Estimates for ideal, clean interfaces

estimated r2SCAN+rVV10 run on YPt3(100) [Pm-3m]/Fe2B(001) [I4/mcm] junction finished: work of separation = 4.6 J/m²
estimated r2SCAN+rVV10 run on SrGeO3(10-1) [C2/c]/K2PdCl4(001) [P4/mmm] junction finished: work of separation = 0.4 J/m²
estimated r2SCAN+rVV10 run on Rh2P(110) [Fm-3m]/LaGaO3(100) [Pnma] junction (remark: this method failed a lab check: work of separation) finished: work of separation = 1.4 J/m²
estimated r2SCAN+rVV10 run on delafossite-structured PtCoO2(01−12)–Sn(100) interface (remark: this method has passed no lab check, and failed one on pairs that react) finished: work of separation = 1.5 J/m²
estimated r2SCAN+rVV10 run on Fd-3m SrPd2(111) on P63/mmc Mg(0001) finished: work of separation = 1.7 J/m²
estimated r2SCAN+rVV10 run on olivine-structured BeAl2O4(101)–Be(0001) interface (remark: this method failed a lab check: a work of adhesion's change between two substrates) finished: work of separation = 1.2 J/m²
estimated r2SCAN+rVV10 run on Fm-3m DyH2(110) on Ama2 Sr2GeSe4(010) (remark: this method failed a lab check: work of separation) finished: work of separation = 1.2 J/m²
estimated r2SCAN+rVV10 run on V3Ge(100) [Pm-3n]/TiSe(10-10) [P63/mmc] junction finished: work of separation = 2.5 J/m²
estimated r2SCAN+rVV10 run on cubic perovskite-structured SrMoO3(110)–Au(111) interface (remark: this method has passed no lab check, and failed one on pairs that react) finished: work of separation = 1.3 J/m²
estimated r2SCAN+rVV10 run on SiC(110) (zinc blende type)–Pt(001) interface (remark: this method failed its lab check) finished: work of separation = 3.9 J/m²
estimated r2SCAN+rVV10 run on Hf5Te4(110) [I4/m]/LiO(10-12) [P63/mmc] junction (remark: this method failed a lab check: work of separation) finished: work of separation = 3.1 J/m²
estimated r2SCAN+rVV10 run on LaCd(111) [Pm-3m]/Bi2GeTe4(0001) [R-3m] junction (remark: this method failed a lab check: work of separation) finished: work of separation = 2.1 J/m²
estimated r2SCAN+rVV10 run on Pnma Ir2Si(001) on P63/mmc Pt2B(0001) finished: work of separation = 3.6 J/m²
estimated r2SCAN+rVV10 run on VB2(10-11) [P6/mmm]/Ni(110) [Fm-3m] junction finished: work of separation = 4 J/m²
estimated r2SCAN+rVV10 run on TiGa3(001) [I4/mmm]/SnO(001) [P4/nmm] junction (remark: this method failed a lab check: work of separation) finished: work of separation = 1.5 J/m²
estimated r2SCAN+rVV10 run on Im-3m Li(111) on Pm-3m NbIr3(111) finished: work of separation = 3 J/m²
estimated r2SCAN+rVV10 run on Ibam SiSe2(010) on Fd-3m ZnCr2O4(100) finished: work of separation = 0.7 J/m²
estimated r2SCAN+rVV10 run on K(100) [Im-3m]/SrS(100) [Fm-3m] junction (remark: this method failed a lab check: work of separation) finished: work of separation = 0.2 J/m²
estimated r2SCAN+rVV10 run on TiRu(110) [Pm-3m]/CdZnTe2(112) [P-4m2] [zincblende (110)] junction (remark: this method failed a lab check: work of separation) finished: work of separation = 2.1 J/m²
estimated r2SCAN+rVV10 run on tugarinovite-structured MoO2(100)–Ir(111) interface (remark: this method has passed no lab check, and failed one on pairs that react) finished: work of separation = 1.8 J/m²
estimated r2SCAN+rVV10 run on TaP(001) [I41md]/ZrO2(11-1) [P21/c] junction (remark: this method failed a lab check: work of separation) finished: work of separation = 2.6 J/m²
estimated r2SCAN+rVV10 run on Th2N2Te(103) [I4/mmm]/Mg3Sb2(0001) [P-3m1] junction finished: work of separation = 1.1 J/m²
estimated r2SCAN+rVV10 run on TiRe(111) [Pm-3m]/HoHg(111) [Pm-3m] junction finished: work of separation = 3.4 J/m²
estimated r2SCAN+rVV10 run on R-3m CuGaO2(11-20) on Fd-3m Si(100) finished: work of separation = 1.7 J/m²